# Machine-learning estimates for real and hypothetical materials (not first-principles results)

Within ML-r2SCAN+rVV10, the (01-12) surface of Ca3SbTe2 (space group R-3m, no. 166) is found to have an electron work function of 4.02 eV.
The (211) surface of Pr2Mg3P3Pd4 (space group I-4m2, no. 119) was studied in ML-DFT (r2SCAN), where its electron work function equals 3.66 eV.